compound  space group  method  remark  predicted derivative of the band gap with respect to ln V [eV]
tetragonal As6 Ba3 Ni6 O16 S8  P-4  ML-r2SCAN+U  -  0.70
minrecordite CaZn(CO3)2  -  ML-r2SCAN meta-GGA  -  -1.97
Rb2AgNbS4  Fddd  ML-r2SCAN+rVV10  -  0.09
tetragonal Ca1 O15 Ra4 Zr5  P4/mmm  ML-r2SCAN meta-GGA  -  -2.39
monoclinic La1 Nb3 O9  C2/m  ML-r2SCAN meta-GGA  -  -1.82
cubic ordered CsSr0.5Ca0.5I3  Fm-3m  ML-r2SCAN+rVV10  -  0.07
triclinic H8 P16 S4 Se4  P-1  ML-r2SCAN+rVV10  -  2.81
triclinic C4H12O6P2  P-1  ML-r2SCAN meta-GGA  -  -2.12
monoclinic Ba3 Cu1 O9 Sb2  C2/m  ML-r2SCAN meta-GGA  -  -0.18
TlFePO4  C2/c  ML-r2SCAN meta-GGA  -  -0.49
monoclinic ordered CaTe0.2S0.8  C2/m  ML-r2SCAN meta-GGA  -  3.04
orthorhombic Be1 Cl4 K2  Pnma  ML-r2SCAN+rVV10  -  -3.55
In6BiS24I6Br3  P2/m  ML-r2SCAN+rVV10  -  0.57
orthorhombic ordered CaTe0.8Se0.2  Immm  ML-r2SCAN+rVV10  -  2.75
tetragonal Ag1 Ba2 O4 Pr1  P4/mmm  ML-r2SCAN meta-GGA  4f levels left out  0.12
trigonal Ba1 Co1 Na2 Nb2 O8  P-3  ML-r2SCAN+U  -  2.85
cubic O19 Sr4 Ta6  I23  ML-r2SCAN meta-GGA  -  -0.30
triclinic Ca4 Mn3 Nb2 O13 V1  P1  ML-r2SCAN+U  -  3.09
monoclinic Au1 Br4 Cs1  P2_1/c  ML-r2SCAN+rVV10  -  1.35
trigonal Cd2 Ge1 O3  P-3m1  ML-r2SCAN meta-GGA  -  -0.46
monoclinic Be1 O3 Zn2  P2_1  ML-r2SCAN meta-GGA  -  -3.10
rhombohedral Al1 S6 Sc1 Tl2  R3  ML-r2SCAN meta-GGA  -  -2.65
monoclinic Fe2 O10 Sb1 Te1  Pc  ML-r2SCAN meta-GGA  -  -1.82
orthorhombic O1 S6 Tc1 Y4  Pmn2_1  ML-r2SCAN meta-GGA  -  1.69
Ca4Sb2Te7  R-3m  ML-r2SCAN+rVV10  -  2.44
Pr2GeO4Te  Pbcm  ML-r2SCAN meta-GGA  4f levels left out  -1.67
tetragonal C12 Cl2 Li8 O1  I4cm  ML-r2SCAN+rVV10  -  1.15
tetragonal Ca1 F4 Zn1  P4/nbm  ML-r2SCAN meta-GGA  -  -2.97
BaSrZn2Cr4O16  I-4m2  ML-r2SCAN meta-GGA  -  1.26
tetragonal ordered BaZr0.25Ti0.75O3  I4mm  ML-r2SCAN meta-GGA  -  -1.07
tetragonal Al10 Mg1 N4 O15 Sb2  I4/m  ML-r2SCAN meta-GGA  -  -8.60
cubic Fe1 O4 Rh2  Fd-3m  ML-r2SCAN+U  -  -0.58